Machine-learning estimates, not calculations

Calculations on RhSi(110) covered by Ag(001) with ML-r2SCAN+rVV10 (remark: this method has passed no lab check, and failed one on pairs that react) yield a work of separation of 2.14 J m-2.
With ML-r2SCAN+rVV10, we obtain for a Mo(111) (Im-3m)/CaTiO3(010) (Pnma) junction (remark: this method failed a lab check: work of separation) a work of separation of 2.41 J m-2.
With ML-r2SCAN+rVV10, we obtain for a LaGa2(10-11) (P6/mmm)/Mo2B(001) (I4/mcm) junction a work of separation of 3 J m-2.
With ML-r2SCAN+rVV10, we obtain for Fd-3m MgRh2O4(100) on P-4m2 InGaAs2(001) [zincblende (100)] a work of separation of 3.09 J m-2.
With ML-r2SCAN+rVV10, we obtain for a TmTl(110) (Pm-3m)/TaRu(110) (P4/mmm) junction a work of separation of 3.21 J m-2.
With ML-r2SCAN+rVV10, we obtain for a Be(10-11) (P6_3/mmc)/KCuO2(010) (Cmcm) junction (remark: this method failed a lab check: work of separation) a work of separation of 0.33 J m-2.
With ML-r2SCAN+rVV10, we obtain for a Rh2P(111) (Fm-3m)/KNO3(11-20) (R3m) junction (remark: this method failed a lab check: work of separation) a work of separation of 0.59 J m-2.
With ML-r2SCAN+rVV10, we obtain for P4/mbm Hf3Si2(110) on I4/mmm Pt2Si(101) a work of separation of 4.24 J m-2.
Calculations on a MgAg(100) (Pm-3m)/ErAs(100) (Fm-3m) junction with ML-r2SCAN+rVV10 yield a work of separation of 1.31 J m-2.
With ML-r2SCAN+rVV10, we obtain for a MgH2(100) (P4_2/mnm)/CuPN2(101) (I-42d) junction a work of separation of 1.67 J m-2.
Calculations on a Ta(110) (Im-3m)/LaAlO3(10-14) (R-3c) junction with ML-r2SCAN+rVV10 (remark: this method failed a lab check: work of separation) yield a work of separation of 1.85 J m-2.
Calculations on an Al(111) (Fm-3m)/Na(111) (Im-3m) junction with ML-r2SCAN+rVV10 yield a work of separation of 0.8 J m-2.
Calculations on Pm-3n V3Sn(110) on Fm-3m Ag(111) with ML-r2SCAN+rVV10 yield a work of separation of 2.83 J m-2.
Calculations on a Ti5Se4(110) (I4/m)/LiPb(11-20) (R-3m) junction with ML-r2SCAN+rVV10 yield a work of separation of 0.79 J m-2.
With ML-r2SCAN+rVV10, we obtain for P42/ncm AuBr(001) on I4/mmm Na4OI2(001) a work of separation of 0.18 J m-2.
With ML-r2SCAN+rVV10, we obtain for a Cr(110) (Im-3m)/VTc(111) (Pm-3m) junction a work of separation of 4.33 J m-2.
With ML-r2SCAN+rVV10, we obtain for Pm-3m ScPt3(111) on P6/mmm BaAg5(0001) a work of separation of 2.69 J m-2.
With ML-r2SCAN+rVV10, we obtain for a Ti2AlC(0001) (P6_3/mmc)/NdAlO3(10-14) (R-3c) junction (remark: this method failed a lab check: work of separation) a work of separation of 2.68 J m-2.
With ML-r2SCAN+rVV10, we obtain for P63/mmc K3Sb(10-10) on Pm-3m BaZrO3(110) a work of separation of 0.34 J m-2.
With ML-r2SCAN+rVV10, we obtain for a Mo3Ge(100) (Pm-3n)/Au(111) (Fm-3m) junction a work of separation of 2.97 J m-2.
Calculations on P4/mmm NbIr(101) on Im-3m Li(111) with ML-r2SCAN+rVV10 yield a work of separation of 2.23 J m-2.
With ML-r2SCAN+rVV10, we obtain for a TbMg(100) (Pm-3m)/Mg2NF(001) (I4_1/amd) junction (remark: this method failed a lab check: work of separation) a work of separation of 1.54 J m-2.
With ML-r2SCAN+rVV10, we obtain for polar orthorhombic hafnia-type HfO2(100) covered by CuAu(101) (remark: this method failed a lab check: a work of adhesion's change between two substrates) a work of separation of 0.9 J m-2.
Calculations on a NiSi(011) (Pnma)/Cu2HgSiSe4(110) (Pmn2_1) junction with ML-r2SCAN+rVV10 (remark: this method failed a lab check: work of separation) yield a work of separation of 1.06 J m-2.